Output of a DFT surrogate for materials that may not exist (not calculations).

1. glassy TiO2-Ta2O5-La2O3-BaO (19.3 mol% Ta2O5, 19.3 mol% BaO and 18.6 mol% La2O3, balance TiO2): ML-r2SCAN with HSE06's shift (remark: a learned potential made the glass; this method failed a lab check) predicted Tauc bandgap Eg 4.6 eV